Machine-learning estimates, not calculations

At the ML-estimated HSE06 hybrid DFT level, substitutional Re next to substitutional Te in diamond-cubic germanium (Fd3̄m) (remark: shallow levels aren't counted) shows a transition level above valence band (+2/+1) of 0.5 eV.

According to estimated HSE06 hybrid DFT, C on N's site next to interstitial K in beta-Si3N4 (P63/m) (remark: shallow levels aren't counted) has a transition level above valence band (+2/+1) of 0.45 eV.